Estimates, from a fitted model

ML-estimated band gap [eV]:
HfS₁.₉Te₀.₁ | 1.47
Mn₂.₈Zn₀.₂O₄ | 2.28
La₂Sn₄Te₂Se₁₅ | 1.25
Sm₂MnGe₂S₆O | 2.29
LiTbAlF₆ | 8.71
KDy₂Ag₃O₅ | 2.99
Mg₀.₈Sn₀.₂Ti₂P₂O₁₀ | 3.14
K₂MgO₂ | 4.31
K2In3Te7CuAg | 0.99
AgB₃Sb₂Se₂ | 1.34
Sb₀.₅Bi₀.₅TeCl | 0.81
P21/c Si29.94Sn0.06H16S6 | 1.79
PbTe₀.₄₂₇₅O₀.₀₂₂₅Se₀.₃₅S₀.₂ | 0.35
Sr₅AuS₈ | 1.90
HgCN₀.₆P₁.₄ | 1.98
EuGa₀.₄C₁.₆N₂O₂ | 2.69